Note: every value here is a machine-learned estimate of the named method's result; none was calculated or measured. Some random noise has been added.

According to ML-predicted r2SCAN+rVV10, the relaxed interfacial work of separation for the interface between Na(110) and N-terminated TaN(0001) (tungsten carbide type) containing 1.2e15 atoms/cm² of B (remark: this method has passed no lab check, and failed one on pairs that react) equals about 1.4 J m⁻².
We consider a layer of Ag(111) on a substrate of Fe2P-type Pd2Si(10-11) with B impurities at 8.2e14 cm⁻² sandwiched between them (remark: this method has passed no lab check, and failed one on pairs that react), for which the ML-predicted r2SCAN+rVV10 film-substrate work of separation (including relaxation, with the impurity remaining on the surface where it is more stable) is 2.0 J m⁻².
Within the ML-predicted HSE06 approximation, the incremental interstitial binding energy for a complex of one vacancy and three Ge on adjoining lattice sites in Si with vanadium at an interstitial site attached (remark: all defects neutral) takes the value about 3.28 eV.
Evaluating the E_bind (positive = bound) for neutral defects for a W_i-Hf_i pair in tetragonal hafnium silicate (HfSiO4) (I4_1/amd, no. 141) with ML-predicted HSE06 gives about 1.9 eV.
The ML-predicted HSE06 result for the binding energy (positive if they attract) (between neutral defects) of P on Si's site next to interstitial Na in zinc-blende SiGe (F-43m, an ordered alloy) is 0.29 eV.
The ML-predicted r2SCAN+rVV10 relaxed separation energy per unit area for the Ir(111)/ZrO2(111) (baddeleyite type) boundary decorated with 10.1 C atoms per square nanometre (remark: this method failed a lab check: a work of adhesion's change between two substrates) is 1.1 J m⁻².
Next is the dopant-decorated vacancy CP2V in diamond-cubic Ge (Fd-3m) (remark: all defects neutral), where ML-predicted HSE06 puts the total binding energy at about 2.8 eV.
Property: segregation energy (energy change on moving the dopant from inside the semiconductor to its most stable interface site); system: interstitial Cl in the interfacial region of Hf2Ni (relaxed from COD 1524523)/Si(100) (remark: an idealized interface); ML-predicted r2SCAN value: -4.2 eV.
For Ca(111) in contact with FeB-type TiSi(210) across an interface containing 5.5e14 N atoms per square centimetre (remark: not checked against measurements), we find the ML-predicted r2SCAN relaxed separation energy per unit area to be 1.2 J m⁻².
The association energy for neutral pair from neutral constituents (isolated defects minus complex) for interstitial Co next to interstitial F in 4H-SiC (P63mc), according to ML-predicted HSE06, is 2.40 eV.
For Ba on Ge's site next to Si on Ge's site in diamond-cubic Ge (Fd-3m), the binding energy E_b (neutral defects, positive = bound) at the ML-predicted HSE06 level of theory is 0.12 eV.
Question: For the S_O–Te_O center in bixbyite In2O3, what is the pair binding energy (neutral defects, energy released on pairing) in ML-predicted HSE06? Answer: about -0.1 eV.
